Machine-learning estimates, not calculations

I4/mmm TiGa3(001) on R-3m RbTbS2(10-11) was studied in surrogate r²SCAN+rVV10 (remark: this method failed a lab check: work of separation), where its work of interfacial separation equals 0.8 J/m2.